# Predictions of a model fitted to DFT for materials that may not exist

Within ML-r2SCAN, amorphous Co$_{0.73}$Hf$_{0.17}$B$_{0.1}$ (remark: a learned potential made the glass) is found to have a ΔE$_f$ of -0.1 eV atom⁻¹.

amorphous Nb$_{0.75}$Zr$_{0.13}$P$_{0.12}$O$_{2.43}$ was studied in ML-r2SCAN+rVV10 (remark: a learned potential made the glass), where its ΔE$_f$ equals -2.9 eV atom⁻¹.

Within ML-r2SCAN+rVV10, amorphous Fe57Li22B17Si4 oxide (remark: a learned potential made the glass) is found to have a ΔE$_f$ of -2.3 eV atom⁻¹.

amorphous Fe$_{0.65}$Zr$_{0.17}$B$_{0.18}$ was studied in ML-r2SCAN (remark: a learned potential made the glass), where its ΔE$_f$ equals 0.0 eV atom⁻¹.

amorphous Ge$_{0.79}$Si$_{0.21}$ was studied in ML-r2SCAN+rVV10 (remark: a learned potential made the glass), where its ΔE$_f$ equals 0.2 eV atom⁻¹.

Within ML-r2SCAN+rVV10, amorphous Zr$_{0.8}$Ti$_{0.07}$O$_{0.08}$H$_{0.05}$ (ρ = 1.472 g/cm³) (remark: a learned potential made the glass) is found to have a ΔE$_f$ of -0.3 eV atom⁻¹.

amorphous W41Nb23Zr23Y13 oxide was studied in ML-r2SCAN+rVV10 (remark: a learned potential made the glass), where its ΔE$_f$ equals -2.8 eV atom⁻¹.

Within ML-r2SCAN+rVV10, amorphous aluminum hafnium silicon oxynitride (Hf/(Al+Hf+Si) = 0.33, Si/(Al+Hf+Si) = 0.21, N/(N+O) = 0.32) (remark: a learned potential made the glass) is found to have a ΔE$_f$ of -2.7 eV atom⁻¹.

Within ML-r2SCAN, amorphous Fe$_{0.65}$Zr$_{0.12}$Nb$_{0.03}$B$_{0.2}$ (remark: a learned potential made the glass) is found to have a ΔE$_f$ of 0.0 eV atom⁻¹.

amorphous Ni$_{0.64}$Al$_{0.15}$Si$_{0.21}$ was studied in ML-r2SCAN (remark: a learned potential made the glass), where its ΔE$_f$ equals -0.4 eV atom⁻¹.

amorphous hafnium silicon magnesium oxynitride (Si/(Hf+Si+Mg) = 0.26, Mg/(Hf+Si+Mg) = 0.2, N/(N+O) = 0.5) was studied in ML-r2SCAN+rVV10 (remark: a learned potential made the glass), where its ΔE$_f$ equals -2.4 eV atom⁻¹.

amorphous W$_{0.44}$Fe$_{0.43}$B$_{0.13}$ was studied in ML-r2SCAN (remark: a learned potential made the glass), where its ΔE$_f$ equals 0.2 eV atom⁻¹.